Neural-network predictions for materials that may not exist (not simulated directly):

Si (100)–Zr5Pb3 interface, with Sr segregated at the interface by ML-r2SCAN with HSE06 band edges (remark: this method failed a lab check) => ΦBn 0.20 eV